Ca₄Mg₆In₃Ga₁₆Ni₃ [R3̄m, no. 166] by ML-DFT (r2SCAN) => resistivity times mean free path along worst axis 42 ×10⁻¹⁶ Ω m²
PdCu₆Be [P6̄m2, no. 187] by ML-DFT (r2SCAN) => resistivity times mean free path along worst axis 11 ×10⁻¹⁶ Ω m²
La₃DyAs₄ [Cmmm, no. 65] by ML-r2SCAN+rVV10 => resistivity times mean free path along worst axis 477 ×10⁻¹⁶ Ω m²
Y₄Mg₃Ag [P4/mmm, no. 123] by ML-DFT (r2SCAN) => resistivity times mean free path along worst axis 22 ×10⁻¹⁶ Ω m²